Machine-learning estimates, not calculations

Formula & Symmetry & System & Method & Remark & Result \\
\hline
polar orthorhombic HfO2 & - & complex of a single P atom replacing Hf and Hf at an interstitial site at nearest-neighbour separation & ML-HSE06 & - & binding energy (positive if they attract) (between neutral defects) 3.77 eV \\
beta-Si3N4 & - & substitutional Sc on the Si site paired with the O interstitial at nearest-neighbour distance & ML-predicted HSE06 & - & binding energy of the complex formed via Sc_Si(-1) + O_i(-2) → Sc_Si–O_i(-3) -0.44 eV \\
diamond cubic Si & Fd-3m & vanadium (V, which isn't a vacancy) on Si's site next to interstitial Cu & ML-estimated HSE06 & - & binding energy (neutral pair from neutral constituents, energy cost of separating the pair) 1.01 eV \\
cuprite Cu2O & - & C in interstitial configuration [+4] & ML-estimated r2SCAN & - & diffusion barrier 1.21 eV \\
monoclinic ZrO2 & P21/c & nearest-neighbor pair of an extra, interstitial Cu atom and Si on the Zr site & surrogate HSE06 & - & binding energy of the +3 complex 0.85 eV \\
β-Ga2O3 & - & nearest-neighbor pair of a Cl atom at an interstitial site and a Ca atom occupying a Ga site & surrogate HSE06 & shallow levels aren't counted & energy of the 0/-1 transition above the valence band top 3.15 eV \\
alpha-SnO & - & Br substituting for O paired with a Na interstitial & ML-estimated HSE06 & - & binding energy for E_F pinned at mid-gap -0.14 eV \\
theta-Al2O3 & - & empty Al lattice site next to the V_Al defect & ML-predicted HSE06 & - & binding energy for v_Al(-2) + v_Al(-1) → v_Al–v_Al(-3) 0.08 eV \\
GaP & F-43m & diffusing Br interstitials in the -1 charge state, zinc-blende & ML-estimated r2SCAN & - & migration barrier 0.92 eV \\
wurtzite GaN & - & first-neighbour pair formed by an extra F atom between lattice sites and a single Cr interstitial & estimated HSE06 & - & binding energy (positive if they attract) (between neutral defects) 3.1 eV \\
bixbyite Sc2O3 & - & C on O's site next to W on Sc's site & ML-HSE06 & - & binding energy of the complex formed via C_O(+6) + W_Sc(+2) → C_O–W_Sc(+8) -2.45 eV \\
tetragonal SrTiO3 & - & Cd at a site normally held by Ti and substitutional Fe on the Ti site on neighbouring sites & ML-HSE06 & shallow levels aren't counted & position of the -2/-3 level above the VBM 1.04 eV \\
wurtzite ZnO & - & Si atom at an interstitial site [0] & surrogate r2SCAN & - & long-range migration barrier 0.92 eV \\
Si2N2O & Cmc21 & first-neighbour pair formed by O on the Si sublattice and a single O atom replacing N & ML-predicted HSE06 & - & binding energy of the pair in charge state -3 3.89 eV \\
4H-SiC & - & Ti_Si-C_i pair & ML-HSE06 & shallow levels aren't counted & transition level above valence band (+1/0) 1.36 eV \\
crystalline InGaZnO4, with Ga and Zn ordered in rows & - & S on O's site next to a vacancy of O & surrogate HSE06 & shallow levels aren't counted & transition level above valence band (+2/0) 2.64 eV \\
α-quartz SiO2 & - & Ga_Si-Y_Si complex & estimated HSE06 & shallow levels aren't counted & location of ε(+1/0) above the valence band edge 1.09 eV \\
HfZrO4 & Pc & Hf vacancy paired with a single N atom replacing O at nearest-neighbour distance, an ordered alloy & surrogate HSE06 & - & binding energy of the +1 complex 4.99 eV \\
sphalerite-type CdTe & - & one P atom in place of a host Te atom adjacent to substitutional Ag on the Cd site & surrogate HSE06 & - & stabilization energy of the pair in Ag_Cd(-1) + P_Te(+1) → Ag_Cd–P_Te(0) 0.58 eV \\
C & Fd-3m & nearest-neighbour configuration of a single K interstitial and Al at a site normally held by C & ML-HSE06 & - & binding energy of the complex formed via Al_C(0) + K_i(+1) → Al_C–K_i(+1) 0.85 eV \\
bixbyite In2O3 & - & nearest-neighbour configuration of Sr at a site normally held by In and substitutional Zn on the In site & ML-predicted HSE06 & shallow levels aren't counted & -1/-2 thermodynamic level (from VBM) 1.5 eV \\
rutile SnO2 & P42/mnm & Nb substituting for Sn beside Ca in place of one Sn atom & ML-predicted HSE06 & - & binding energy associated with Ca_Sn(-1) + Nb_Sn(+1) → Ca_Sn–Nb_Sn(0) 1.06 eV \\
wurtzite AlN & P63mc & barium atom occupying an aluminum site next to barium on the aluminum site & surrogate HSE06 & - & energy released by the reaction Ba_Al(+1) + Ba_Al(+1) → Ba_Al–Ba_Al(+2) 0.81 eV \\
diamond-cubic Ge & Fd-3m & nearest-neighbor pair of Zn at a Ge site and a Zn atom occupying a Ge site & ML-predicted HSE06 & shallow levels aren't counted & ε(-1/-2) above the valence band maximum 0.15 eV \\
YF3 & - & Co atom at an interstitial site in charge state +1, orthorhombic & ML-HSE06 & - & rate-limiting migration barrier 1.37 eV \\
zinc-blende SiGe & - & complex of O in place of one Si atom and a Be interstitial, an ordered alloy & ML-estimated HSE06 & - & neutral-state association energy 1.74 eV \\
ceria (CeO2) & Fm-3m & Ga substituting for O paired with Y on the Ce site & ML-predicted HSE06 & shallow levels aren't counted & transition level above valence band (+4/+2) 1.83 eV \\
ZB GaAs & - & H_i interstitial beside an extra, interstitial F atom & ML-predicted HSE06 & - & binding energy of the pair in charge state 0 0.95 eV \\
alpha-quartz GeO2 & P3121 & Sr atom occupying a Ge site beside substitutional Ca on the Ge sublattice & ML-estimated HSE06 & - & binding energy for Ca_Ge(-1) + Sr_Ge(-1) → Ca_Ge–Sr_Ge(-2) 1.33 eV \\
InGaAs2 & - & +1 state of Bi_int, ordered zinc-blende & ML-estimated r2SCAN & - & migration enthalpy 0.8 eV \\
B1 MgO & - & Ti on Mg's site next to Zn on Mg's site & estimated HSE06 & - & binding energy (positive if they attract) (Fermi level at the valence band's top) -0.8 eV \\
cubic ZnS & - & nearest-neighbor pair of Re on the Zn site and substitutional C on the Zn sublattice & ML-estimated HSE06 & - & association energy for C_Zn(+2) + Re_Zn(+2) → C_Zn–Re_Zn(+4) -1.21 eV \\